Estimates, from a fitted model

Columns: ML-estimated band gap [eV]; ML-estimated Debye temperature [kelvins]; ML-estimated highest zone-centre phonon frequency [cm⁻¹]; ML-estimated room-temperature thermal conductivity [W/m·K]; ML-estimated melting point [K]
Fm-3m Na0.7Rb0.3I, 5.5, 140, 133, 1.00, 847
Sr5MgS5.64Se0.36, 3.9, 330, 295, 2.78, 2061
AgBS2, 3.4, 280, 716, 1.51, 1023
Ag5Fe0.5Y0.5O4, 1.4, 220, 551, 1.04, 1181
MnGaCrO4, 3.0, 550, 689, 5.4, 2052
P-1 Sr16SnH22N2Cl6F2, 2.6, 310, 1403, 1.28, 1074
Ga0.15In0.85AsS4, 2.7, 210, 428, 1.79, 903
Li2ZnSiSe4, 3.1, 260, 456, 2.31, 1119
Al4Se7Sr, 3.5, 240, 420, 0.86, 1395
RbSb3Cl9, 3.7, 160, 303, 0.60, 501
RuGe4, 0.32, 380, 285, 6.4, 1115
Fe2TeO2, 1.1, 290, 550, 6.4, 1325
MgSe0.03S0.97O4, 8.0, 590, 1277, 4.49, 1164
Sr4Ti5Si4S22, 1.6, 320, 586, 0.98, 1266
Ba8Ga10B12O41, 4.6, 370, 1341, 2.86, 1518
P63/mmc MoRuSe4, 0.8, 230, 355, 7.6, 1336